Rough figures, taken from calculations and perturbed at random

At the approximate HSE06 level, the complex formed by titanium incorporated on the gallium sublattice and nitrogen incorporated on the oxygen sublattice in beta-gallium oxide (remark: N_O–Ti_Ga(+4) may not be converged) shows a binding energy (positive if they attract) (N_O(+3) + Ti_Ga(+1) → N_O–Ti_Ga(+4)) of -1.64 eV.

At the approximate HSE06 level, Ge on Zr's site next to interstitial F in monoclinic ZrO2 (space group P21/c) (remark: Ge_Zr–F_i can rearrange into a lower defect; F_i can rearrange into a lower defect) shows a binding energy (positive if they attract) (Ge_Zr(-2) + F_i(-1) → Ge_Zr–F_i(-3)) of -0.34 eV.

At the approximate HSE06 level, the complex formed by a copper interstitial and lanthanum incorporated on the hafnium sublattice in monoclinic hafnium oxide (space group P2$_{1}$/c, #14) shows a binding energy (positive if they attract) (La_Hf(-1) + Cu_i(-1) → La_Hf–Cu_i(-2)) of 0.09 eV.

At the approximate HSE06 level, the complex formed by a fluorine interstitial and tin incorporated on the gallium sublattice in wurtzite gallium nitride (space group P6$_{3}$mc, #186) (remark: F_i can rearrange into a lower defect) shows a binding energy (positive if they attract) (between neutral defects) of 3.65 eV.